# A fitted model's guesses for materials that may not exist

We ran ML-r2SCAN meta-GGA on BaOs31 [Fm-3m] and found that its G is 224 GPa.